ML-r2SCANh gives Mg4Ge5Ir3O17 (P-31m) an optical dielectric constant of 4.11.
ML-HSE06 predicts that Sr2NdOsO6 (Fm-3m) has an optical dielectric constant of 4.59.
ML-HSE06 gives Cs15Rb3Cd2NCl19 (R-3m) an optical dielectric constant of 2.49.
ML-PBE0 predicts that Sn3Hf2CaO10 (Cmmm) has an optical dielectric constant of 4.24.
ML-r2SCAN and HSE06 predicts that Lu3ZnAlS7 (P63) has an optical dielectric constant of 5.81.
ML-HSE06 gives Ta32ZnBa7O88 (P312) an optical dielectric constant of 3.84.
ML-HSE06 gives NiCuAg2F6 (P2_1/c) an optical dielectric constant of 2.82.
ML-HSE06 predicts that Pd3TaLi3S4 (P-43m) has an optical dielectric constant of 6.56.